Machine-learning estimates, not calculations

At the ML-predicted HSE06 level, the Be_Si-V_Si pair in β-Si3N4 shows an energy lowering upon pairing, Be_Si(-1) + v_Si(0) → Be_Si–v_Si(-1) of 1.09 eV.
According to estimated HSE06, the Ta-on-Ga substitution paired with a single Ca atom replacing Ga at nearest-neighbour distance in wurtzite GaN (space group P63mc) has a binding energy (positive if they attract) (between neutral defects) of 3.2 eV.
At the surrogate HSE06 level, a nearest-neighbor pair of a Fe_i interstitial and Si on the Hf site in monoclinic HfO2 shows a charge-neutral pair binding energy of 1.25 eV.
At the ML-predicted HSE06 level, the nearest-neighbour pair of one Sn atom in place of a host In atom and Li substituting for In in zinc-blende InP shows a binding energy associated with Li_In(-1) + Sn_In(+1) → Li_In–Sn_In(0) of 0.37 eV.
At the ML-predicted HSE06 level, the 1NN complex of Na on the Ga sublattice with In on the Ga sublattice in β-Ga2O3 (space group C2/m) shows a binding energy (positive if they attract) (between neutral defects) of 0.06 eV.
At the estimated HSE06 level, Pt on the Si sublattice paired with the C_Si substitutional defect at nearest-neighbour distance in zinc-blende SiGe (an ordered alloy) shows a complex binding energy, C_Si(0) + Pt_Si(-1) → C_Si–Pt_Si(-1) of 0.22 eV.
According to ML-estimated HSE06, silicon on the oxygen site beside nitrogen on the oxygen site in θ-Al2O3 has a binding energy of the pair in charge state +5 of 1.21 eV.
At the surrogate HSE06 level, a complex of substitutional Ag on the Si sublattice and C at a Si site in 4H-SiC (space group P63mc) shows a Fermi-level-dependent binding energy at the conduction band's bottom of 0.26 eV.
According to ML-estimated HSE06, Zr occupying one Hf site next to the Sc-on-Hf substitution in HfZrO4 (space group Pc) (an ordered alloy) has a binding energy (positive if they attract) (between neutral defects) of 0.03 eV.
According to ML-HSE06, Sr on Ge's site next to Y on Ge's site in quartz-type GeO2 has a fixed-charge binding energy for Sr_Ge(0) + Y_Ge(-1) → Sr_Ge–Y_Ge(-1) of 1.46 eV.
At the surrogate HSE06 level, a vacancy of Al next to a vacancy of Al in zinc-blende AlAs shows a binding energy in the neutral charge state of 0.94 eV.
At the ML-predicted HSE06 level, the first-neighbour pair formed by interstitial Li and the Ag_Si substitutional defect in silicon shows a stabilization energy of the pair in Ag_Si(0) + Li_i(+1) → Ag_Si–Li_i(+1) of 0.42 eV.
According to ML-HSE06, P on Si's site next to interstitial N in low quartz (SiO2) has a reaction energy gain for P_Si(-1) + N_i(-1) → P_Si–N_i(-2) of 0.28 eV.
At the ML-HSE06 level, Fe substituting for Zn in the first coordination shell of Sc substituting for Zn in InGaZnO4 (space group P2/m) (an ordered alloy) shows a complex binding energy, Fe_Zn(0) + Sc_Zn(+1) → Fe_Zn–Sc_Zn(+1) of 0.14 eV.
At the ML-estimated HSE06 level, a Cu atom at an interstitial site beside substitutional Sb on the Mo sublattice in molybdenite (MoS2) (space group P63/mmc) shows a neutral complex dissociation energy of 1.71 eV.
According to ML-predicted HSE06, Cl at an interstitial site in the first coordination shell of substitutional Ta on the Y site in bixbyite Y2O3 has a binding energy for all-neutral constituents of 2.96 eV.